The following values are all machine-learning estimates of the named functional's results, rather than calculations or measurements. Some random noise has been added.

The neutral-state binding energy that estimated HSE06 assigns to AlN with Si on the N sublattice sitting right next to a single Na interstitial is 3.7 eV.
For one Ru atom in place of a host Zn atom and one Pt atom in an interstitial position on neighbouring sites in wurtzite ZnO, the estimated HSE06 pair binding energy (neutral charge states, negative if unbound) is 1.6 eV.
Estimated minimum segregation energy (interface minus semiconductor interior, at the most favourable site) for the Sb-on-Si substitution at the plane of contact between ZrIr3 and Si(111) (remark: an idealized interface) (estimated r2SCAN): -0.9 eV.
Estimated pair binding strength (energy by which the neutral pair lies below its separate neutral constituents) for litharge-type SnO containing one Y atom in place of a host Sn atom and a single Si atom replacing Sn as nearest neighbours (estimated HSE06): about 0.39 eV.
The estimated r2SCAN value of the interface segregation energy for the Sn_Ge substitutional defect at the plane of contact between Rh2Ge and Ge(111) (remark: an idealized interface) is about -0.4 eV.
